Machine-learning estimates, not calculations

Crystal & Method & Remark & Separation work [J/m2] \\
\hline
SiGe(110) with a SnF4(001) overlayer & ML-predicted r2SCAN+rVV10 & - & 1.37 \\
CdF2(111) with a K2SnCl6(110) overlayer & ML-predicted r2SCAN+rVV10 & - & 0.3 \\
monoclinic MoO2(10-1) with a V3B2(100) overlayer & ML-predicted r2SCAN+rVV10 & - & 3.27 \\
Pm-3m ThTe(110) on P6222 NbSi2(10-10) & ML-predicted r2SCAN+rVV10 & - & 2.33 \\
Ta(110) with a TiSi2(010) [Fddd] overlayer & ML-predicted r2SCAN+rVV10 & - & 4.12 \\
YB6(110) with a Fe(110) overlayer & ML-predicted r2SCAN+rVV10 & - & 3.54 \\
BaMoO4(101) with a BaPdS2(010) overlayer & ML-predicted r2SCAN+rVV10 & - & 0.91 \\
NbRuSb(100) with a Si(100) overlayer & ML-predicted r2SCAN+rVV10 & - & 2.48 \\
BiOF(001) with a Fe2B(001) overlayer & ML-predicted r2SCAN+rVV10 & this method failed a lab check: work of separation & 1.18 \\
Bi3Se4(0001) with a LuS(100) overlayer & ML-predicted r2SCAN+rVV10 & - & 1.13 \\
Na(110) with a HfB2(10-11) overlayer & ML-predicted r2SCAN+rVV10 & - & 1.39 \\
MoSe2(0001) with a CoSn(0001) overlayer & ML-predicted r2SCAN+rVV10 & this method failed a lab check: work of separation & 0.78 \\
TbHg(100) with a PaN(111) overlayer & ML-predicted r2SCAN+rVV10 & - & 2.99 \\
VB(010) with a Ni3C(01-12) overlayer & ML-predicted r2SCAN+rVV10 & - & 5.19 \\
Na2PtO2(010) with a Ta5B6(010) overlayer & ML-predicted r2SCAN+rVV10 & this method failed a lab check: work of separation & 2.02 \\
Fm-3m HoTe(100) on Pm-3m ZrIr3(110) & ML-predicted r2SCAN+rVV10 & - & 2.91 \\